# Approximate values from a learned model for real and hypothetical materials (not simulated directly)

With ML-DFT-HSE06, we obtain for HgSbF6 (P-1) an estimated band gap of 2.43 eV. Calculations on CsMgGa2Se5 (C2/m) with ML-DFT-HSE06 yield an estimated band gap of 2.05 eV.